ML estimates for materials that may not exist.

ML-r2SCAN meta-GGA run on CaHfGa4SnIr2Au5 in R-3m finished: speed of sound (longitudinal) = 3.51 km/s
ML-r2SCAN meta-GGA run on Ta3Se4 in C2/m finished: speed of sound (longitudinal) = 4.20 km/s
ML-r2SCAN meta-GGA run on Sr5In4Al in P4/mmm finished: speed of sound (longitudinal) = 3.49 km/s
ML-r2SCAN meta-GGA run on Gd7InO12 in I2_12_12_1 finished: speed of sound (longitudinal) = 5.41 km/s